Machine-learning estimates, not calculations

Calculations on a TiSe2 (0001)/HfW2 (111) junction with estimated r2SCAN+rVV10 yield a work of separation of 2.56 J m⁻².